Output of a DFT surrogate (not calculations)

ML-r2SCAN+U run on LaCrIrO6 (P-31c) finished: constant-volume specific heat (Cv, 298 K) = 0.354 J/(g K)
ML-r2SCAN+rVV10 run on CaSn7I8BrCl7 (#167) finished: constant-volume specific heat (Cv, 298 K) = 0.261 J/(g K)